formula, symmetry, method, "absorption cross section per particle volume (C_abs/V) for a small sphere immersed in water, 400 to 700 nm [μm²/μm³]"
U2B, I4/mcm, ML-r²SCAN, 8.67